ML-DFT (r2SCAN) gives Zn15Ru2La2 (space group R-3m) a CIELAB lightness L* of 83.4. ML-DFT (r2SCAN) gives Pt2SnCo6FeGa2 (space group P4/mmm) a CIELAB lightness L* of 81.2. ML-DFT (r2SCAN) gives Hf16Si7B14As2PdRu40 (space group P4/mbm) a CIELAB lightness L* of 75.4. ML-DFT (r2SCAN) predicts that Y3La2CaTe6 (space group C2/m) has a CIELAB lightness L* of 45.8. ML-DFT (r2SCAN) gives ZnPdPt2 (space group P4/mbm) a CIELAB lightness L* of 83.8. ML-DFT (r2SCAN) gives Re2Rh2Th (space group I4/mmm) a CIELAB lightness L* of 80.8. ML-DFT (r2SCAN) gives GaAsPd2Ru4 (space group P4/mmm) a CIELAB lightness L* of 83.1. ML-DFT (r2SCAN) gives Cd3Sc (space group P6_3/mmc) a CIELAB lightness L* of 77.9.